Learned estimates of DFT results (not calculations)

## Ca3HfSn2O9 (P-3m1)
ML-r²SCAN results
remark: without LO-TO splitting
highest phonon wavenumber at q = 0 (without LO–TO splitting): 817 cm-1